ML-r²SCAN predicts that Cu3GaO3 in P-1 has an effective mass of holes of 3.0 m0.

ML-r²SCAN gives KAgHfS3 in P21/m, no. 11 an effective mass of holes of 1.0 m0.

ML-r2SCAN+U predicts that Ca6Mn3FeO10 in Pc, no. 7 has an effective mass of holes of 12 m0.

ML-r2SCAN, without spin-orbit coupling, averaged at 300 K, over all directions predicts that CaMg6O(AsO4)4 in R-3m has a ⟨m_h*⟩ of 7 m0.

ML-r2SCAN+rVV10 gives MnScAlSe4 in P3m1 an effective mass of holes of 1.2 m0.

ML-r2SCAN+rVV10 predicts that Tl2TiS3 in C2/c, no. 15 has an effective mass of holes of 0.6 m0.

ML-r2SCAN+rVV10 predicts that CdCs4I6 in P4/mnc has an effective mass of holes of 2.6 m0.

ML-r2SCAN+rVV10 predicts that Fr3K2AgSb2 in R-3m, no. 166 has an effective mass of holes of 1.3 m0.

ML-r²SCAN predicts that CsSb(PO4)2 in Pm, no. 6 has an effective mass of holes of 5 m0.

ML-r²SCAN gives Ba2Zn2SbPO in R3 an effective mass of holes of 0.4 m0.

ML-r2SCAN+U gives Na3Mg2MoO6 in P1, no. 1 an effective mass of holes of 16 m0.

ML-r²SCAN gives Gd2YB3SeO8 in P21 an effective mass of holes of 2.7 m0.

ML-r²SCAN gives Ge2SiP3 in C2/m, no. 12 an effective mass of holes of 0.5 m0.

ML-r²SCAN gives GdBiO3 in Pnma, no. 62 an effective mass of holes of 1.6 m0.

ML-r2SCAN+rVV10 gives Mg2BH2O5F7 in P-1, no. 2 an effective mass of holes of 24 m0.

ML-r2SCAN+rVV10 gives Cs2Be3Ge2S8 in P212121 an effective mass of holes of 3 m0.